Rough figures, taken from calculations and perturbed at random

polar orthorhombic HfO2, C-on-O substitution in the first coordination shell of Y on the Hf sublattice / approximate HSE06 / energy released by the reaction C_O(+2) + Y_Hf(-1) → C_O–Y_Hf(+1) 0.75 eV
4H-SiC, B_Si substitutional defect with the B_C substitutional defect as its nearest neighbour / approximate HSE06 / ε(0/-1) referenced to the valence band edge 0.94 eV
bixbyite In2O3, 1NN complex of the N_O substitutional defect with Ga at a site normally held by In / approximate HSE06 / binding energy for Ga_In(0) + N_O(+1) → Ga_In–N_O(+1) 0.42 eV
α-quartz GeO2 (P3121), 1NN complex of substitutional Si on the Ge site with a single P atom replacing Ge / approximate HSE06 (remark: P_Ge–Si_Ge(-1) has rearranged away from the named sites; the host may rearrange around P_Ge–Si_Ge(-1)) / ε(+1/-1) above the valence band maximum 5.19 eV
tetragonal ZrO2, N_i, q = +3 / approximate r2SCAN (remark: The lowest form's or the saddle's largest moves, in the smaller cell and then in HSE06, add up to over 0.8 Å, so HSE06's value is less sure) / migration barrier (in all three dimensions) 0.76 eV
alpha-quartz SiO2 (P3221), vacancy of O next to interstitial H / approximate HSE06 / binding energy in the neutral charge state 1.15 eV
zinc-blende GaP, Cl atom at an interstitial site in charge state -1 / approximate r2SCAN / diffusion barrier (in all three dimensions) 0.52 eV
hexagonal La2O3, N on O's site next to Sr on La's site / approximate HSE06 / location of ε(-1/-2) above the valence band edge 2.51 eV